Estimates, from a fitted model

For each compound: ML-estimated bulk modulus [gigapascals]; ML-estimated Debye temperature Θ_D [K]; ML-estimated heat conductivity [W m⁻¹ K⁻¹]
Hf2Zr: 102 239 22
LiErMo2O6: 151 468 3.8
Cd2SnH2O5: 95 348 3.4
TiAl12 (I4/mmm): 81 461 31
Cr3N: 225 592 9
CrCoSe: 99 322 2.7
Zr2Sn6Ir21: 259 270 7.8
Sr2LiCoB3O8: 88 483 2.5